A fitted model's guesses for real and hypothetical materials (not first-principles results).

According to ML-r2SCAN+rVV10 with HSE06 band edges, the ZrC(100)–monolayer GaS interface (remark: this method failed a lab check) has an electron barrier of 0.35 eV.
At the ML-r2SCAN+rVV10 with HSE06 band edges level, monolayer HfS2 on VN(100) (remark: this method failed a lab check) shows an electron barrier of 0.26 eV.
According to ML-r2SCAN+rVV10 with HSE06 band edges, the TiN(100)–monolayer GaS interface (remark: this method failed a lab check) has an electron barrier of 0.23 eV.
According to ML-r2SCAN+rVV10 with HSE06 band edges, the Y(0001)–monolayer PdSe2 interface (remark: this method failed a lab check) has an electron barrier of 1.12 eV.
According to ML-r2SCAN+rVV10 with HSE06 band edges, the NiSi2(110)–monolayer BiOI interface (remark: this method failed a lab check) has an electron barrier of -0.22 eV.
According to ML-r2SCAN+rVV10 with HSE06 band edges, the TiTe2–monolayer arsenene interface (remark: this method failed a lab check) has an electron barrier of 1.31 eV.
According to ML-r2SCAN+rVV10 with HSE06 band edges, monolayer ZrS3 on V(110) (remark: this method failed a lab check) has an electron barrier of 0.01 eV.
According to ML-r2SCAN+rVV10 with HSE06 band edges, the Au(100)–monolayer Bi2Te3 interface (remark: this method failed a lab check) has an electron barrier of -0.60 eV.